Task: estimate the ML-r2SCAN meta-GGA result for the (40-1) surface of ScZrCu (space group C2/m).
Answer: surface energy 1.59 J/m²

Task: estimate the ML-r2SCAN+U result for trigonal O₁₆Pb₃RuSn₈ (space group P3m1).
Answer: mean electron mass 0.88 electron masses

Q: What does ML-r2SCAN+rVV10 give for LiNiIn2Te4 (space group P21/m)?
A: The shear modulus is 15.0 GPa.

Q: What does ML-HSE06 + SOC give for gallium arsenide/Zn₀.₃₇₅Cd₀.₆₂₅S, (001) orientation, at the in-plane lattice constant of GaAs (remark: this method failed a lab check)?
A: The electron barrier from the first layer into the second is -0.33 eV.

Q: What does ML-r2SCAN meta-GGA give for the trigonal Be₅NO₅Sc(11-20) surface (space group P3m1)?
A: The ionization potential is 5.31 eV.

Q: What does ML-r2SCAN with HSE06 band edges give for a dinickel silicide/zinc oxide (0001) Schottky contact (remark: this method failed a lab check)?
A: The electron barrier is -0.69 eV.

Q: What does ML-r2SCAN meta-GGA give for the (001) surface of Ra2Ba2O(O2)3 (space group P4/nmm) (from the bulk band edges)?
A: The ionization potential is 3.58 eV.

Task: estimate the ML-r2SCAN+rVV10 result for hexagonal Ge₃S₈SnZr (space group P6₃).
Answer: estimated band gap 1.43 eV

Task: estimate the ML-r2SCAN meta-GGA result for a ScRu/zinc selenide (110) Schottky contact.
Answer: interface energy -0.67 J/m²

Q: What does ML-r2SCAN+rVV10 give for P63mc Ru7B3(10-10) on Cmcm ScGe(010), fit 3 (remark: this method failed a lab check)?
A: The work of separation is 3.87 J/m².

Q: What does ML-r2SCAN+rVV10 give for monoclinic C₁₉H₁₃Br₂F₃O₂ (space group C2/c)?
A: The estimated band gap is 3.18 eV.

Q: What does ML-r2SCAN meta-GGA give for orthorhombic Ca₁₇GaLa₂Sr₂ (space group Cmcm)?
A: The estimated band gap is 0.00 eV.

Task: estimate the ML-r2SCAN+U result for rhombohedral CdCu₃Ni₂O₈ (space group R-3m) (remark: without LO-TO splitting).
Answer: top optical phonon 619 cm⁻¹

Q: What does ML-r2SCAN+rVV10 give for Ge₂₈.₃Ti₅O₆₆.₇ glass (remark: a learned potential made the glass)?
A: The Young's modulus is 45.4 GPa.

Task: estimate the ML-r2SCAN meta-GGA result for V3Pt on ZnO(10-10).
Answer: interface energy 0.99 J/m²

Task: estimate the ML model of a dielectric-dependent hybrid + SOC result for Ba₀.₅Sr₀.₅TiO₃/BiGaO₃, (001) orientation, at the in-plane lattice constant of SrTiO₃ (remark: this method failed a lab check).
Answer: electron barrier from the first layer into the second 0.59 eV